ML estimates (not simulated directly):

Y4Lu2In3Ga9O27(001) in P212121, orthorhombic was studied in ML-r²SCAN, where its r²SCAN ΔE_ads(N) equals 2.1 eV.
The (101) surface of Fe3ReO8 in C2 was studied in ML-r²SCAN, where its ionization energy equals 6.7 eV.
Within ML-HSE, a-Ge0.16Si0.16As0.34Se0.34 (remark: a learned potential made the glass) is found to have an estimated E_g (without band tails) of 1.9 eV.
Ce2AcUO8(118) in I-4m2, tetragonal (from the bulk band edges) was studied in ML-r2SCAN+U, where its ionization energy equals 4.9 eV.
RbBa2GaSe4 in Pnma, orthorhombic was studied in ML-r²SCAN, where its estimated band-gap energy equals 2.7 eV.
a-Al0.6Si0.19Hf0.11Zr0.1O1.7 was studied in ML-r2SCAN+rVV10 (remark: a learned potential made the glass), where its gravimetric density equals 4.1 g cm⁻³.
the potassium niobate/YScxIn1−xO3 (x = 0.25) heterojunction, strained to KNbO3 (001) was studied in an ML model of a dielectric-dependent hybrid with spin–orbit coupling (remark: this method failed a lab check), where its conduction band offset ΔE_c (positive if lower in KNbO3) equals 2.5 eV.
The (103) surface of BaBeI4 in I41/a was studied in ML-r²SCAN, where its ionization energy equals 6.4 eV.
the Td-WTe2–monolayer MoSi2N4 interface was studied in ML-r2SCAN+rVV10, where its W_ad (unrelaxed) equals 0.3 J/m^2.
Ba3NbRu4B8 in Pm, monoclinic was studied in ML-r²SCAN, where its bulk elastic modulus equals 113 GPa.
Within ML-r²SCAN, the Cu–Cd antisite pair in Ca2CuCd2P3 in Pnc2, orthorhombic (charge: 0) is found to have a close anti-site pair energy of 0.5 eV.
CaCu2SnSe4 in I-42m, tetragonal was studied in ML-r²SCAN, where its ion-clamped dielectric constant equals 9.